Rough figures, taken from calculations and perturbed at random.

Approximate HSE06 hybrid DFT | a Ga vacancy defect paired with F replacing N in gallium(III) nitride (GaN) | binding energy (positive if they attract) (between neutral defects) | about 5.82 eV
The entry for the selenium dopant replacing germanium at site 3 of atomic plane 5 (coordinated by 1 Ge and 3 Si) at the interface between Si0.5Ge0.5 and amorphous Ti0.50(Si,Ge)0.50, sample 4 records the approximate r²SCAN (VASP, relaxed) segregation energy from the bulk as -0.13 eV.
Property: binding energy (positive if they attract) (between neutral defects); system: N on O's site next to Si on Ga's site in beta-Ga2O3 (C2/m); approximate HSE06 hybrid DFT value: 2.0 eV.
Using approximate r²SCAN+rVV10 with HSE06 band edges, we find that the hole barrier from the lower sheet into the upper for the 2D heterostructure BiOCl/MoSSe (remark: this method failed a lab check: barrier for holes) is 2.44 eV.
The approximate HSE06 hybrid DFT prediction for the binding energy (positive if they attract) (between neutral defects) of a N interstitial defect paired with As replacing Si in 4H-silicon carbide (P63mc) (remark: N_i can rearrange into a lower defect) is about 2.2 eV.
Modelling interstitial O next to interstitial O in diamond cubic Si (Fd-3m) with approximate HSE06 hybrid DFT, one finds that the binding energy (positive if they attract) (between neutral defects) is 0.6 eV.
Method: approximate r2SCAN meta-GGA; property: unrelaxed work of separation; structure: Pb3Zn/HfO2 (remark: a learned potential made the glass); value: about 0.56 J/m².
With the approximate r²SCAN+rVV10 with HSE06 band edges functional, the valence offset (film less substrate) for P63/mmc WSe2(0001) on Cm AlGa3N4(010) [wurtzite (11-20)] works out to about 0.7 eV.
The unrelaxed work of separation that approximate r2SCAN meta-GGA assigns to Rh3Mo/HfO2 (remark: a learned potential made the glass) is about 1.8 J/m².
Checked the approximate HSE06 hybrid DFT binding energy (positive if they attract) (between neutral defects) for Sb replacing Si paired with C replacing Si in zincblende Si0.5Ge0.5 (F-43m, ordered arrangement of the alloy atoms) (remark: C_Si–Sb_Si(+1) can rearrange into a lower defect; C_Si(0) can rearrange into a lower defect) and got -0.3 eV.
For C replacing O paired with C replacing O in low quartz (silicon dioxide) (remark: C_O–C_O(-2) has rearranged away from the named sites; C_O–C_O(-4) may not be converged), we find the approximate HSE06 hybrid DFT transition level above valence band (-2/-4) to be 7.58 eV.
Estimated activation energy of diffusion for migration of the Au_Co–Vac_Co pair in cobalt (Co) (P63/mmc, hcp) (approximate r2SCAN meta-GGA): 2.5 eV.
Result for a Σ5(210) grain boundary in Mo with S in hole 2 and its roomy atom taken out, approximate r²SCAN (Ansatz, on a learned potential's structure, mesh ang: 32) level, segregation energy per defect: -3.4 eV.
If approximate r2SCAN meta-GGA is used for migration of the Ge_Ir–Vac_Ir pair in iridium (Ir), the resulting solute-vacancy binding energy (positive if they attract) is about 0.36 eV.
